Machine-learning estimates for real and hypothetical materials (not first-principles results)

- tetragonal cadmium tin phosphide (110) with a cubic Co₂MnSi(110) overlayer: ML-r2SCAN+rVV10 with HSE06 band edges (remark: this method failed a lab check) n-type barrier height 0.0 eV
- CuTl₃ScNdS₅ (P1̄, No. 2): ML-r2SCAN+rVV10 formation enthalpy -1.3 eV/atom
- Ru₃Ga₃Hf₆O₂₂ (I4̄m2, No. 119): ML-DFT-HSE06 high-frequency dielectric constant 5.4
- SiO₄Se (C2/m, No. 12): ML-DFT-HSE06 predicted bandgap energy 5.5 eV
- Bi in hcp Co at 450 K: ML-DFT-r2SCAN grain-boundary segregation free energy ΔG_seg -1.0 eV
- ZnSb₂ (Pna2₁, No. 33): ML-r2SCAN+rVV10 (remark: without LO-TO splitting) ω_max(Γ) 208 cm⁻¹
- GaScAs₂ (Pna2₁, No. 33): ML-DD-r2SCANH with spin-orbit coupling predicted bandgap energy 1.8 eV
- Al₅InCa₅ (P6̄m2, No. 187): ML-DFT-r2SCAN predicted bandgap energy 0.0 eV
- amorphous Mg50Al24Si18Ge8 oxide: an ML model of a learned potential dens. 2.9 g/cm^3
- Mg16Al15Si2As15S16 (R3m): ML-r2SCANh formation enthalpy -1.1 eV/atom
- rhombohedral Ba₂BiSbO₆(112̄0)/orthorhombic barium titanate (010) heterointerface: ML-r2SCAN+rVV10 with HSE06 band edges valence band offset Ev(Ba₂BiSbO₆) − Ev(BaTiO₃) 1.3 eV
- MnCa₂F₈ (C2/m, No. 12): ML-r2SCAN and HSE06 high-frequency dielectric constant 2.4
- amorphous Al0.6Ge0.4O1.7 on monolayer MoTe2: ML-r2SCAN with hybrid band edges (remark: a learned potential made the glass; this method failed a lab check) CBO (barrier for electrons) 0.6 eV
- hexagonal niobium diselenide (0001)/rhombohedral aluminum fluoride (0001) stack, coincidence cell 4: ML-r2SCAN+rVV10 (remark: this method failed a lab check) W_sep 0.1 J m⁻²
- Zn₄MgSe₅ (Cmc2₁, No. 36): ML-DFT-r2SCAN bulk elastic modulus 61 GPa
- P4/mmm TiAl(101) on P63/mmc MoS2(0001), fit 2: ML-r2SCAN+rVV10 (remark: this method failed a lab check) W_sep 1.1 J m⁻²